Surrogate-model predictions

Compound  Symmetry  System  Theory  Remark  Result
hexagonal La2O3  -  C_La-C_O complex  surrogate HSE06  shallow levels aren't counted  E(+1/-1) − E_VBM 3.3 eV
wurtzite GaN  -  interstitial Be with one Ga atom in an interstitial position as its nearest neighbour  ML-estimated HSE06  shallow levels aren't counted  +3/+2 level relative to the VBM 2.51 eV
zinc-blende InP  F-43m  first-neighbour pair formed by one C atom in place of a host P atom and substitutional Ga on the P site  ML-predicted HSE06  shallow levels aren't counted  position of the -1/-2 level above the VBM 1.16 eV
α-quartz GeO2  P3121  N_O-Be_i complex  surrogate HSE06  shallow levels aren't counted  +2/+1 charge-state transition energy above the VBM 0.74 eV
α-Al2O3  -  complex of Be substituting for Al and substitutional Si on the Al sublattice  ML-estimated HSE06  shallow levels aren't counted  location of ε(+1/0) above the valence band edge 0.78 eV
monoclinic HfO2  -  Ti on the Hf sublattice with P at a site normally held by O as its nearest neighbour  estimated HSE06  shallow levels aren't counted  transition level for +3/-1 relative to the VBM 2.58 eV
zinc-blende SiGe  F-43m  Be interstitial and Li occupying one Ge site on neighbouring sites, an ordered alloy  ML-estimated HSE06  shallow levels aren't counted  ε(0/-1) referenced to the valence band edge 0.79 eV
α-quartz SiO2  -  Be on the Si site paired with interstitial Cr  ML-HSE06  shallow levels aren't counted  +2/+1 thermodynamic level (from VBM) 0.21 eV
bulk 2H-WS2  -  Cu on W's site next to interstitial K  estimated HSE06  shallow levels aren't counted  energy of the 0/-1 transition above the valence band top 0.36 eV
rock-salt MgO  -  Br on O's site next to C on Mg's site  ML-predicted HSE06  shallow levels aren't counted  transition level above valence band (0/-1) 4.95 eV
HfZrO4  Pc  substitutional In on the Zr sublattice next to a Mg_Hf substitution, an ordered alloy  ML-HSE06  shallow levels aren't counted  ε(0/-1) referenced to the valence band edge 1.01 eV
4H-SiC  P63mc  Si on C's site next to interstitial Cl  surrogate HSE06  shallow levels aren't counted  transition level above valence band (+2/+1) 0.38 eV
cubic Y2O3  Ia-3  Ge_Y-Cu_i complex  ML-HSE06  shallow levels aren't counted  +2/0 charge-state transition energy above the VBM 3.3 eV
bixbyite Sc2O3  -  Al_Sc substitution paired with a Ga_O substitution  ML-HSE06  shallow levels aren't counted  +5/+3 thermodynamic level (from VBM) 1.84 eV
beta-Ga2O3  C2/m  one Mn atom in place of a host Ga atom next to substitutional B on the Ga site  surrogate HSE06  shallow levels aren't counted  transition level above valence band (+1/0) 1.74 eV
wurtzite BeO  -  nearest-neighbour configuration of interstitial Cr and Li on the Be sublattice  ML-estimated HSE06  shallow levels aren't counted  +2/+1 charge-state transition energy above the VBM 2.56 eV
monoclinic ZrO2  P21/c  C_O-In_Zr complex  ML-HSE06  shallow levels aren't counted  transition level above valence band (+5/+3) 2.55 eV
bulk hexagonal BN  -  Sb_B substitutional defect paired with the Cl interstitial at nearest-neighbour distance  ML-estimated HSE06  shallow levels aren't counted  transition level above valence band (+3/+1) 0.84 eV
wurtzite AlN  -  one Mn atom in place of a host Al atom as a nearest neighbour of the Mg_Al substitutional defect  ML-predicted HSE06  shallow levels aren't counted  +1/0 level relative to the VBM 1.14 eV
cuprite Cu2O  -  nearest-neighbor pair of an extra, interstitial carbon atom and potassium at a copper site  ML-predicted HSE06  shallow levels aren't counted  thermodynamic charge transition level (-1/-2) from the valence band 1.95 eV
wurtzite ZnO  -  nearest-neighbor pair of tantalum on the zinc site and tin substituting for zinc  ML-estimated HSE06  shallow levels aren't counted  location of ε(+2/+1) above the valence band edge 2.29 eV
diamond cubic Si  Fd-3m  nearest-neighbor pair of an extra, interstitial Be atom and Pd at a Si site  ML-estimated HSE06  shallow levels aren't counted  ε(+1/0) above the valence band maximum 0.47 eV
molybdenite (MoS2)  P63/mmc  La-on-Mo substitution as a nearest neighbour of As substituting for Mo  ML-predicted HSE06  shallow levels aren't counted  transition level above valence band (0/-1) 0.58 eV
sphalerite-type CdTe  -  F on Te's site next to In on Cd's site  ML-predicted HSE06  shallow levels aren't counted  thermodynamic +2/0 level above the valence band 1 eV
tetragonal SrTiO3  -  Fe_Ti-Zn_Ti pair  estimated HSE06  shallow levels aren't counted  transition level above valence band (+1/0) 0.78 eV
bixbyite In2O3  -  nearest-neighbour configuration of Mg at a site normally held by In and interstitial O  ML-HSE06  shallow levels aren't counted  thermodynamic charge transition level (+2/+1) from the valence band 0.23 eV
litharge-type SnO  -  one As atom in place of a host Sn atom directly beside C occupying one Sn site  estimated HSE06  shallow levels aren't counted  transition level above valence band (+1/-1) 0.55 eV
anatase TiO2  I41/amd  Zn on Ti's site next to interstitial C  ML-estimated HSE06  shallow levels aren't counted  thermodynamic charge transition level (+4/+2) from the valence band 0.74 eV
beta-Si3N4  P63/m  complex of Al at a site normally held by Si and a single Mn atom replacing Si at nearest-neighbour separation  ML-HSE06  shallow levels aren't counted  transition level above valence band (+1/0) 0.11 eV
zinc-blende GaAs  -  interstitial Cl next to interstitial Fe  ML-estimated HSE06  shallow levels aren't counted  +2/+1 thermodynamic level (from VBM) 0.2 eV